Output of a DFT surrogate (not first-principles results).

Calculations on a neutral O vacancy in titanium tantalum oxide TiTaO$_{3}$ in #148 (O-rich growth conditions) with ML-r²SCAN+U yield a change in net magnetisation of 0.00 μ_B.

Calculations on a neutral Sc vacancy in ScB in Pnma (Sc-rich) with ML-DFT (r2SCAN) yield a change in net magnetisation of -0.14 μ_B.